# A fitted model's guesses for possibly hypothetical materials (not calculations)

When non-crystalline SiZnO$_{x}$ (Si:Zn = 83:17) is calculated with ML-r2SCAN (remark: a learned potential made the glass), the formation energy is -2.79 eV/atom.

When amorphous Sr25Si12Sb63 is calculated with an ML model of a learned potential, the density (d) is 5.15 g/cc.

When MoS$_{3}$ (#159) is calculated with ML-r²SCAN+U, the heat of formation is -0.63 eV/atom.

When LaTe$_{3}$(10$\bar{1}$2) (#194) is calculated with ML-r2SCAN, the vacuum work function is 4.74 eV.

When the point defect $\mathrm{P_{O}}$ in In$_{2}$TeO$_{6}$ (#150) is calculated with ML-HSE06 (remark: further charges may be stable), the trap level E$_{t}$ − E$_{v}$ (0/−1) is 3.01 eV.

When a film of a-BaO on InGaAs$_{2}$ is calculated with ML-r²SCAN with hybrid band edges (remark: a learned potential made the glass; this method failed a lab check), the electron tunneling barrier is 1.76 eV.

When R-3 CaPtF6(01-12) on F-43m InP(110) is calculated with ML-r²SCAN+rVV10 with HSE06 band edges, the barrier height for holes going from CaPtF$_{6}$ to InP is -3.43 eV.

When crystalline Ta$_{3}$AlN$_{4}$/a-ZrO$_{2}$, interfacial oxygen 2 nm⁻² is calculated with ML-r2SCAN (remark: a learned potential made the glass), the work per unit area to separate the interface without relaxation is 3.46 J m⁻².